Al(111)/HfSe2 monolayer by ML-r²SCAN+rVV10 with HSE06 band edges (remark: this method failed a lab check) -> n-type Schottky barrier height 0.21 eV
Sn(101)/MoTe2 monolayer by ML-r²SCAN+rVV10 with HSE06 band edges (remark: this method failed a lab check) -> n-type Schottky barrier height 0.57 eV
HfTe2/MoSi2N4 monolayer by ML-r²SCAN+rVV10 with HSE06 band edges (remark: this method failed a lab check) -> n-type Schottky barrier height 1.24 eV
CoSi2(110)/InSe monolayer by ML-r²SCAN+rVV10 with HSE06 band edges (remark: this method failed a lab check) -> n-type Schottky barrier height 0.51 eV
monolayer PtS2 on Zr(10-10) by ML-r²SCAN+rVV10 with HSE06 band edges (remark: this method failed a lab check) -> n-type Schottky barrier height 1.99 eV
monolayer MoSSe (S side down) on Nb2CS2 by ML-r²SCAN+rVV10 with HSE06 band edges (remark: this method failed a lab check) -> n-type Schottky barrier height 1.20 eV
monolayer HfSe2 on Ga(010) by ML-r²SCAN+rVV10 with HSE06 band edges (remark: this method failed a lab check) -> n-type Schottky barrier height 0.22 eV
Mg(0001)/PdS2 monolayer by ML-r²SCAN+rVV10 with HSE06 band edges (remark: this method failed a lab check) -> n-type Schottky barrier height 0.75 eV